Approximate values from a learned model for materials that may not exist (not first-principles results)

| compound | symmetry | method | remark | result |
|---|---|---|---|---|
| InAs/GaSb0.625P0.375 interface, (001) orientation, at the in-plane lattice constant of InP | - | ML-HSE06 with spin–orbit coupling | this method failed a lab check | valence band offset ΔEv (positive if lower in GaP0.375Sb0.625) -0.2 eV |
| Ni3Mo2(201) | #127 | ML-PBEsol | - | work function 5.0 eV |